Estimates from a network trained on simulations:

Formula; Symmetry; Functional; Result
Bi2Y6Sb3Te; P-4m2; ML-r2SCAN+rVV10; plasma frequency 3.03 eV
Hf7ZrSi4Ge12; Cm; ML-r2SCAN; plasma frequency 3.71 eV
Co4AlTb; F-43m; ML-r2SCAN; plasma frequency 3.58 eV
YAuZn2Al; Imm2; ML-r2SCAN; plasma frequency 6.16 eV
Au9Zn2Al4Ba3; P6_3/mmc; ML-r2SCAN; plasma frequency 3.63 eV
In12RhSc4; P-43n; ML-r2SCAN; plasma frequency 3.28 eV
TaCoBaGe2; I-4m2; ML-r2SCAN; plasma frequency 1.98 eV
PtSb; P6_3/mmc; ML-r2SCAN+rVV10, from the Fermi surface; mean plasma frequency 7.07 eV
Ni2GeTe2Se; Cmc2_1; ML-r2SCAN+rVV10; plasma frequency 2.21 eV
CuCo7Fe15ZnZr2; P-6m2; ML-r2SCAN; plasma frequency 3.26 eV
IrRh2W; Ama2; ML-r2SCAN; plasma frequency 4.20 eV
Pt4W; P21/m; ML-r2SCAN; plasma frequency 3.95 eV
Ag10Ga9In7Ge10; C2/m; ML-r2SCAN; plasma frequency 3.83 eV
Ca12MgFeRu10; P21212; ML-r2SCAN; plasma frequency 2.16 eV
Ag2GaMgLa; I-4m2; ML-r2SCAN; plasma frequency 4.82 eV
Ti4PN2S; P-6m2; ML-r2SCAN; plasma frequency 3.84 eV
Co6Fe; R-3m; ML-r2SCAN; plasma frequency 7.47 eV
GaPt9Cr2; P4/mmm; ML-r2SCAN, from the Fermi surface; mean plasma frequency 4.07 eV
ZnPdHf2; P4/mmm; ML-r2SCAN; plasma frequency 4.39 eV
WPd3Cu2Zn2Ba2; I-4m2; ML-r2SCAN; plasma energy in r2SCAN 2.82 eV
Al3RhMo6; P2_1/m; ML-r2SCAN; plasma frequency 2.81 eV
V6CP2; Cm; ML-r2SCAN; plasma frequency 2.69 eV
Ni6Ge2Si; P-62m; ML-r2SCAN; plasma frequency 3.80 eV
V5Al6P; Immm; ML-r2SCAN; plasma frequency 2.26 eV